Crystal & Space group & System & Functional & Remark & Result \\
\hline
vanadium cadmium nitride (V₂CdN) & P6₃/mmc & (101̄2) slab & ML-r2SCAN & - & surface energy 1.65 J/m2 \\
nickel aluminum palladium oxide (NiAl₆PdO₁₂) & P1̄ & (010) slab & ML-r2SCAN & - & ionization potential 6.37 eV \\
lithium cadmium gallium sulfide (LiCdGaS₃) & P1 & - & ML-r2SCAN+rVV10 & - & bulk modulus 48.7 GPa \\
Sb(0001)/TmOI(001) & - & - & ML-r2SCAN+rVV10 & this method failed a lab check & work of separation 0.22 J/m² \\
B₄La₃NdO₁₂ & Pnma & - & ML-r2SCAN & - & electron effective mass 9.2 m_e \\
Br₁₀Fe₂I₅In₃ & P1̄ & - & ML-r2SCAN+rVV10 & - & hole mass 4.4 m_e \\
Mo3Si on GaSb(110) & - & - & ML-r2SCAN & - & interface energy 1.50 J/m² \\
ThSn2N4 & R-3 & (02-21) surface & ML-r2SCAN & - & surface energy 1.29 J/m2 \\